Predictions of a model fitted to DFT for known or invented materials:

Calculations on the (201) surface of HfSc2N (P42/n) with ML-r2SCAN yield a surface energy per unit area of 1.67 J/m². Calculations on amorphous zirconium-sulfur (21 at.% Zr and 79 at.% S) with ML-r2SCAN (remark: a learned potential made the glass) yield a volumetric mass density of 3.15 g cm⁻³. Calculations on the Rh–Ag antisite pair in monoclinic K-Rh-Ag compound KRh2Ag2 (P21/c, #14) (charge: 0) with ML-r2SCAN yield an E_f (close antisite pair) of 0.33 eV. Calculations on amorphous Al28.6Y12.8O51.6N7 with ML-r2SCAN (remark: a learned potential made the glass) yield an εs of 12.0. With ML-r2SCAN+rVV10, we obtain for amorphous Sb21As25Se25S29 (remark: a learned potential made the glass) a volumetric mass density of 4.31 g cm⁻³. With ML-r2SCAN+rVV10, we obtain for triclinic palladium gallium oxide PdGa2O5 (P-1, #2) an effective mass of holes of 3.18 m_0. With ML-HSE06, we obtain for cubic titanium platinum germanide TiPtGe (F-43m, #216) an estimated bandgap of 1.62 eV. Calculations on the hydrogen interstitial (H_{i}) in orthorhombic pentafluorophenylsilver (AgC6F5) (Cmcm, #63) with ML-DD-RSH-CAM (remark: further charges may be stable) yield an acceptor ionization energy (0/1−) of 3.83 eV. With ML-r2SCAN+rVV10 with HSE06 band edges, we obtain for a film of SrN6(001) [Fddd] on Cu3NbS4(100) [P-43m] a valence band offset Ev(SrN6) − Ev(Cu3NbS4) of -1.75 eV. Calculations on monoclinic Sr2Zn7Sb2O4 (P2/m, #10) with ML-r2SCAN yield a compression modulus of 71 GPa. Calculations on triclinic Sr3CuHf4(PO4)8 (P1, #1) with ML-PBEsol yield a modulus of rigidity (G) of 33.1 GPa. With ML-HSE06, we obtain for monoclinic Fe(TeO4)F (C2/c, #15) a high-frequency dielectric constant of 3.70. With ML-DD-RSH-CAM, we obtain for substitutional gallium on the germanium site (Ga_{Ge}) in orthorhombic Tl2GeTe4 (Pnma, #62) (remark: further charges may be stable) an acceptor ionization energy (0/1−) of 0.00 eV. With ML-HSE06, we obtain for amorphous Ge27Si11Se62 (remark: a learned potential made the glass) an estimated E_gap (excl. tail states) of 2.29 eV. With ML-r2SCAN, we obtain for monoclinic NaLiBiSbO4 (C2/m, #12) a me* of 0.58 m_0. With ML-r2SCAN, we obtain for AuCu on GaN(0001) an interface energy E_int of 1.37 J/m². With ML-HSE06, we obtain for orthorhombic Sc5Si2S2 (Cmce, #64) an estimated bandgap of 0.00 eV. Calculations on a (11-20) slab of trigonal LaCAsO6 (P312, #149) with ML-r2SCAN yield a surface energy per unit area of 0.80 J/m². Calculations on monoclinic KBa2Ca2B3N6 (C2/c, #15) with ML-PBEsol yield a modulus of rigidity (G) of 25.8 GPa. Calculations on amorphous Si28.9B9.1O42.7N19.2 with ML-r2SCAN+rVV10 (remark: a learned potential made the glass) yield a Young's modulus of 97 GPa. With ML-r2SCAN, we obtain for tetragonal Ca-Gd-Zr-Rh compound Ca2GdZrRh (I-4m2, #119) a bulk resistivity at room temperature of 63 micro-ohm cm. Calculations on amorphous P53Ni47 oxide with ML-r2SCAN (remark: a learned potential made the glass) yield an εs of 6.78. With ML-r2SCAN, we obtain for a dilute Ge solute in Mo (Im-3m) a heat of solution with respect to the pure elemental solute of -0.04 eV. Calculations on monolayer α-In2Se3 (tetrahedral In down)/ZrN(100) with ML-r2SCAN+rVV10 with HSE06 band edges (remark: this method failed a lab check) yield an n-type Schottky barrier height of -0.02 eV. With ML-r2SCAN, we obtain for N solute in Al at 650 K a Gibbs energy of GB segregation of -0.34 eV. With ML-r2SCAN+rVV10, we obtain for Pd(001)/Nb2C(01−11) (remark: this method failed a lab check) a W_sep of 4.40 J/m². Calculations on amorphous Hf-Al-Si-O (cation ratio Hf:Al:Si = 71:20:9) with ML-r2SCAN (remark: a learned potential made the glass) yield an εs of 15.5. Calculations on the (10-1) surface of Ca2Bi2O2Se3 (C2/m) (from the bulk band edges) with ML-r2SCAN+rVV10 yield an ionization energy of 4.66 eV. With ML-r2SCAN, we obtain for orthorhombic Nb-Ir-Pt-W compound Nb14Ir9Pt6W3 (C2221, #20) a modulus of rigidity (G) of 118 GPa. With ML-r2SCAN+rVV10, we obtain for I41md NbAs(001) on P-3m1 SrMg2As2(0001) (remark: this method failed a lab check) a W_sep of 1.98 J/m². Calculations on monoclinic BaZnGe2B2O11 (Cm, #8) with ML-r2SCAN yield an average linear thermal expansivity at T = 300 K of 4.1 ×10⁻⁶ K⁻¹. With ML-r2SCAN, we obtain for the Mg–Cu antisite pair in hexagonal Mg-Cu-In compound Mg2Cu3In (P63/mmc, #194) (charge: 0) an E_f (close antisite pair) of 0.93 eV.